Surrogate-model predictions for materials that may not exist (not simulated directly)

When trigonal IrGe4 (10-10)/orthorhombic platinum tetrafluoride (010) is calculated with ML-r2SCAN+rVV10, the shortest distance across is 1.82 Å.
We ran ML-r2SCAN+rVV10 on Pm-3m Ni3Si(100) on C2/c Nb2O5(100) and found that its shortest distance across is 1.89 Å.
We ran ML-r2SCAN+rVV10 on MAX-phase V2GaC (0001)/hexagonal Ti2GaC (0001) and found that its shortest distance across is 2.63 Å.
We ran ML-r2SCAN+rVV10 on cubic rubidium chloride (100)/tetragonal Sr2Nb5O9 (001) and found that its shortest distance across is 2.81 Å.
When cubic PtAl (100)/cubic indium oxide (100) is calculated with ML-r2SCAN+rVV10, the shortest distance across is 1.72 Å.
When Pm-3m SrTl(110) on Pnnm Ti2Se(010) is calculated with ML-r2SCAN+rVV10, the shortest distance across is 2.87 Å.
When orthorhombic cobalt sulfarsenide (010)/tetragonal molybdenum dioxide (100), coincidence cell 4 is calculated with ML-r2SCAN+rVV10, the shortest distance across is 1.92 Å.
When cubic HfW2 (111)/silica (100) (P41212) is calculated with ML-r2SCAN+rVV10, the shortest distance across is 2.07 Å.
When cubic cobalt monosilicide (110)/tetragonal zirconia (101) is calculated with ML-r2SCAN+rVV10, the shortest distance across is 1.71 Å.
We ran ML-r2SCAN+rVV10 on tetragonal titanium aluminide (110)/hexagonal aluminum nitride (10-10) and found that its shortest distance across is 2.01 Å.
When monoclinic zinc tungstate (010)/orthorhombic platinum tetrafluoride (100) is calculated with ML-r2SCAN+rVV10, the shortest distance across is 2.06 Å.
When hexagonal hafnium (10-10)/tetragonal Bi2OS2 (001), coincidence cell 2 is calculated with ML-r2SCAN+rVV10, the shortest distance across is 2.46 Å.
We ran ML-r2SCAN+rVV10 on rhombohedral LiPb (10-11)/cubic aluminum arsenide (100) and found that its shortest distance across is 2.58 Å.
When tetragonal Hf3Si2 (100)/cubic yttrium hexaboride (110) is calculated with ML-r2SCAN+rVV10, the shortest distance across is 2.09 Å.
When cubic titanium nickel tin (110)/hexagonal boron nitride (0001) is calculated with ML-r2SCAN+rVV10, the shortest distance across is 2.77 Å.
We ran ML-r2SCAN+rVV10 on orthorhombic Fe3Al2Si4 (001)/rhombohedral lanthanum aluminate (01-12) and found that its shortest distance across is 1.72 Å.
We ran ML-r2SCAN+rVV10 on orthorhombic barium magnesium fluoride (010)/hexagonal ScAl3C3 (0001) and found that its shortest distance across is 2.11 Å.
When Fd-3m ScNi2(100) on Fm-3m HfC(100) is calculated with ML-r2SCAN+rVV10, the shortest distance across is 1.94 Å.
We ran ML-r2SCAN+rVV10 on rhombohedral sodium bifluoride (01-12)/orthorhombic silver sulfate (001) and found that its shortest distance across is 2.31 Å.
When rhombohedral PdCoO2 (0001)/cubic yttrium nitride (100) is calculated with ML-r2SCAN+rVV10, the shortest distance across is 2.06 Å.
When P-3m1 Li2CeN2(0001) on P63/m Nb3Te4(10-10) is calculated with ML-r2SCAN+rVV10, the shortest distance across is 2.02 Å.
When CsCl-type TbZn (111)/trigonal zirconium diselenide (0001) is calculated with ML-r2SCAN+rVV10, the shortest distance across is 2.69 Å.
When Fm-3m LiBr(110) on R-3c Al2O3(0001) is calculated with ML-r2SCAN+rVV10, the shortest distance across is 1.93 Å.
We ran ML-r2SCAN+rVV10 on antiperovskite Na3OCl (100)/monoclinic lanthanum disilicate (001) and found that its shortest distance across is 2.07 Å.
We ran ML-r2SCAN+rVV10 on rhombohedral zinc metagermanate (0001)/orthorhombic BaSiN2 (010) and found that its shortest distance across is 2.20 Å.
When cubic tantalum nitride (100)/monoclinic yttrium niobate (22-1) is calculated with ML-r2SCAN+rVV10, the shortest distance across is 2.00 Å.
We ran ML-r2SCAN+rVV10 on orthorhombic platinum monogermanide (101)/orthorhombic yttrium fluoride (101) and found that its shortest distance across is 2.19 Å.
When Fm-3m K2Te(110) on R-3m YOF(0001) is calculated with ML-r2SCAN+rVV10, the shortest distance across is 2.68 Å.
When Pmc21 AlInN2(010) [wurtzite (10-10)] on R-3m GeSb2Te4(0001) is calculated with ML-r2SCAN+rVV10, the shortest distance across is 2.42 Å.
When R-3m Ti5Al2C3(0001) on Pnma GeSe(100) is calculated with ML-r2SCAN+rVV10, the shortest distance across is 2.49 Å.
We ran ML-r2SCAN+rVV10 on tetragonal magnesium fluoride (110)/hexagonal niobium diselenide (0001) and found that its shortest distance across is 2.97 Å.
When I4/mmm Mn2Au(001) on Pmn21 Ag3PS4(110) is calculated with ML-r2SCAN+rVV10, the shortest distance across is 2.32 Å.